Machine-learning estimates for real and hypothetical materials (not first-principles results).

According to ML-r²SCAN+rVV10, As1 Cu6 P3 Pt2 Rh4 (R-3m) has a least unscreened plasma energy over polarisations of 3.21 eV.
At the ML-DFT (r2SCAN) level, Gd1 Ta12 (I-4m2) shows a least unscreened plasma energy over polarisations of 2.33 eV.
According to ML-DFT (r2SCAN), Al1 Pt2 Sn3 Sr2 (Cm) has a least unscreened plasma energy over polarisations of 3.42 eV.
According to ML-DFT (r2SCAN), Nb1 Pd2 Sc3 (P4/mmm) has a least unscreened plasma energy over polarisations of 3.08 eV.
At the ML-DFT (r2SCAN) level, Sc6CBi (Pmmm) shows a least unscreened plasma energy over polarisations of 1.59 eV.
According to ML-DFT (r2SCAN), Cr2 Nb4 Si5 (Ibam) has a least unscreened plasma energy over polarisations of 1.80 eV.
At the ML-DFT (r2SCAN) level, Ca2 Ni6 Si5 (I4/mmm) shows a least unscreened plasma energy over polarisations of 3.51 eV.
At the ML-DFT (r2SCAN) level, MgAg3Ga3 (R-3) shows a least unscreened plasma energy over polarisations of 4.83 eV.
According to ML-DFT (r2SCAN), YCo6Al4 (P-6m2) has a least unscreened plasma energy over polarisations of 2.50 eV.
At the ML-DFT (r2SCAN) level, MoPtSn (I4mm) shows a least unscreened plasma energy over polarisations of 3.03 eV.
At the ML-DFT (r2SCAN) level, Mn1 Sc1 Se3 (R-3) shows a least unscreened plasma energy over polarisations of 1.53 eV.
At the ML-DFT (r2SCAN) level, Au3 Zn2 (Fdd2) shows a least unscreened plasma energy over polarisations of 6.13 eV.